Estimates, from a fitted model

For each compound: ML-estimated highest phonon frequency [cm^-1]; ML-estimated mean atomic volume [Å³]; ML-estimated Debye characteristic temperature [K]; ML-estimated formation energy [eV/atom]; ML-estimated total thermal conductivity [W/(m K)]
AgErTe2: 156 28.9 178 -1.0 0.92
Nd4Zn2Ni3O11: 677 11.94 416 -2.6 2.91
CsScBr4O12: 889 16.89 231 -0.66 1.18
As2C6H26N8O6Ti3: 3028 9.19 358 -0.63 1.82
CsGaBr4 (Pnma): 270 37.6 114 -1.5 0.488
Cu2SbHS5 (P21/c): 1278 19.81 251 -0.23 1.61
Ba2Si3F: 474 25.8 296 -1.3 1.62
Ho4MgO7: 657 13.41 422 -3.8 3.13